Estimates, from a fitted model

Columns: ML-estimated bandgap [eV]; ML-estimated high-frequency dielectric constant
AlZn₂BaN₃, 2.45 5.7
V1.9Mo0.1O3, 0.54 7.3
Pb₂.₃₈Sn₀.₆₂O₄, 2.53 5.5
AlLaTeBr0.4Cl3.6, 3.60 3.86
Zn₀.₀₈Be₀.₉₂O, 8.47 2.89
GdZn₅Se₄Ag₃Te₄, 1.32 8.0
Zn₆Y₂Sb₄H₈O₂₃, 3.73 3.34
NaBi₀.₁Sb₀.₉Te₂, 0.45 16.1